Machine-learning estimates, not calculations

- diamond-cubic Ge [Fd-3m], substitutional gallium atom adjacent to the germanium self-interstitial (Ga_Ge–Ge_i): ML-DFT-HSE06 E_bind (n-type limit, EF = Ec, energy cost of separating the pair) 0.49 eV
- ordered Hf0.5Zr0.5O2 [Pc], copper-for-zirconium substitution adjacent to an iron interstitial defect (Cu_Zr–Fe_i), an ordered alloy: surrogate DFT-HSE06 (remark: shallow levels aren't counted) E(2+/3+) - E_VBM 0.83 eV
- zincblende GaSb [F-43m], chlorine-for-antimony substitution adjacent to a silicon-for-antimony substitution (Cl_Sb–Si_Sb): surrogate DFT-HSE06 E_bind (Cl_Sb^{0} + Si_Sb^{-} ⇌ (Cl_Sb–Si_Sb)^{-}, energy cost of separating the pair) 0.12 eV
- monoclinic HfO2, lithium-for-hafnium substitution adjacent to a niobium-for-hafnium substitution (Li_Hf–Nb_Hf): ML-predicted DFT-HSE06 (remark: shallow levels aren't counted) E(2-/0) - E_VBM 1.48 eV
- zircon-type HfSiO4, diffusion of interstitial titanium, 1+ charge state: surrogate DFT-r2SCAN migration barrier 0.54 eV
- Si3N4 [P63/m], C migration by the interstitial mechanism, β-phase, charge -2: ML-predicted DFT-HSE06 migration barrier 1.03 eV
- anatase TiO2 [I4_1/amd], carbon-for-titanium substitution adjacent to a nickel interstitial defect (C_Ti–Ni_i): surrogate DFT-HSE06 E_bind (C_Ti^{0} + Ni_i^{+} ⇌ (C_Ti–Ni_i)^{+}, energy cost of separating the pair) 0.98 eV
- monoclinic ZrO2 [P21/c], In on Zr's site next to Ti on Zr's site: surrogate DFT-HSE06 (remark: shallow levels aren't counted) E(2-/-) - E_VBM 3.98 eV
- theta-Al2O3 [C2/m], C on O's site next to interstitial Co: ML-DFT-HSE06 E_bind (C_O^{0} + Co_i^{2+} ⇌ (C_O–Co_i)^{2+}, energy cost of separating the pair) 1.18 eV
- wurtzite BeO [P63mc], Se on O's site next to interstitial N: ML-predicted DFT-HSE06 E_bind (p-type limit, EF = Ev, energy cost of separating the pair) -1.13 eV
- 4H-SiC, indium-for-silicon substitution adjacent to a carbon vacancy (In_Si–V_C): ML-estimated DFT-HSE06 E_bind (In_Si^{-} + V_C^{+} ⇌ (In_Si–V_C)^{0}, energy cost of separating the pair) 2.35 eV
- zinc-blende ZnSe [F-43m, cubic], Se vacancy next to Zn-site B: ML-estimated DFT-HSE06 E_bind (B_Zn^{-} + V_Se^{0} ⇌ (B_Zn–V_Se)^{-}, energy cost of separating the pair) 1.17 eV